Surrogate-model predictions for known or invented materials.

[an ML model of the study of a defect (r2SCAN+rVV10, against HSE06's band edges, with one trapped carrier's self-interaction removed)] HgSCl (C2/m, #12), sulfur antisite on the chlorine site (SCl) (remark: further charges may be stable): E_form (mid-gap Fermi level, growth conditions favoring the defect) = 0.50 eV
[ML-r2SCAN+rVV10 with HSE06 band edges] Rb2AgPS4 (P-1, #2), strontium incorporated on the silver sublattice (SrAg), in the growth that favours it most (remark: further charges may be stable): defect formation energy E^f for a mid-gap Fermi level = 1.87 eV